compound	symmetry	case	method	result
CsAc3ThInCu2Bi4	C2/m, no. 12	(101) surface plane	ML-RPBE	OH adsorption energy (RPBE) -1.58 eV
Sr8ZrAsO11	P21/c, no. 14	(11-1) surface plane	ML-RPBE	DFT-RPBE adsorption energy E_ads of O 0.07 eV
CaHfAs2	R-3m	(10-14) surface	ML-r²SCAN	H adsorption energy (r2SCAN) 0.57 eV
Cu19Te2	P-3	(0001) surface	ML-RPBE	DFT-RPBE adsorption energy E_ads of H 0.42 eV
InCoAs2	P-4m2, no. 115	(112) surface plane	ML-RPBE	DFT-RPBE adsorption energy E_ads of O 0.78 eV
KPt2Sn	P63/mmc	(10-12) surface	an ML model of the study of adsorption in HSE06+D4 (starting from r2SCAN's structures)	HSE06-D4 adsorption energy of H2O -0.70 eV
BiNi4Si	Cmmm, no. 65	(110) surface plane	ML-RPBE	DFT-RPBE adsorption energy E_ads of H -0.40 eV
Sc2Co2Cu	P4/mbm, no. 127	(310) surface plane	ML-RPBE	DFT-RPBE adsorption energy E_ads of H -0.70 eV